Approximate values from a learned model for known or invented materials (not calculations):

Formula & Method & Remark & Result \\
\hline
amorphous Al$_{28.1}$Si$_{8.9}$Mg$_{1.5}$O$_{61.5}$ & ML-HSE06 & a learned potential made the glass & predicted gap with tail states 5.38 eV \\
amorphous GeAsSeS (atomic ratio Ge:As:Se:S = 23:23:17:37) & ML-r2SCAN+D3 & a learned potential made the glass & predicted bandgap without tail states 1.84 eV \\
amorphous As77La13Sc10 oxide & ML-r²SCAN & a learned potential made the glass & predicted gap with tail states 3.47 eV \\
amorphous GeSbSeS (atomic ratio Ge:Sb:Se:S = 17:8:60:15) & ML-r2SCAN+D3 & a learned potential made the glass & predicted bandgap without tail states 1.74 eV \\